Formula & Theory & Electron injection barrier [eV] \\
\hline
In(101) on Sr-ended SrZrO3(010) (orthorhombic perovskite structure) & ML-r2SCAN+rVV10 with HSE06 band edges & 1.55 \\